Estimated by a model fitted to DFT

crystal	method	remark	work of separation [J m-2]
rock-salt HoS(100) deposited on L12 HfIr₃(100)	ML-predicted r2SCAN+rVV10	-	3.2
orthorhombic YGe(001) deposited on tetragonal AuI(001)	ML-predicted r2SCAN+rVV10	this method failed a lab check: work of separation	0.7
tetragonal Zr₃Ge(100) deposited on tetragonal Hf₃Ge(100)	ML-predicted r2SCAN+rVV10	-	4.4
spinel ZnAl₂S₄(110) deposited on cubic Cs₂PtCl₆(110)	ML-predicted r2SCAN+rVV10	-	0.3
Pm-3m NdB6(111) on P6222 NbGe2(0001)	ML-predicted r2SCAN+rVV10	-	2.3
cubic CaS(100) deposited on rhombohedral KNdTe₂(101̄1)	ML-predicted r2SCAN+rVV10	-	0.3
tetragonal CoGa₃(001) deposited on trigonal Ti₆O(0001)	ML-predicted r2SCAN+rVV10	-	3.8
tetragonal TiAl(101) deposited on perovskite GdScO₃(110)	ML-predicted r2SCAN+rVV10	this method failed a lab check: work of separation	2